Calculated results with some random noise added

When B on C's site next to Mg on Si's site in 4H-SiC in P63mc is calculated with approximate HSE06 (remark: B_C–Mg_Si can rearrange into a lower defect), the binding energy for E_F pinned at mid-gap is 0.08 eV.
When a complex of Cl in place of one O atom and a N atom occupying an O site in monoclinic ZrO2 in P21/c is calculated with approximate HSE06, the ε(0/-1) − E_V is 4.55 eV.
When substitutional S on the O sublattice next to a Ti_Hf substitution in monoclinic HfO2 in P21/c is calculated with approximate HSE06, the transition level above valence band (+4/+2) is 2.38 eV.
We ran approximate HSE06 on substitutional Ge on the Al sublattice paired with an Y_Al substitution in α-Al2O3 and found that its binding energy (positive if they attract) (Ge_Al(-1) + Y_Al(0) → Ge_Al–Y_Al(-1)) is 0.52 eV.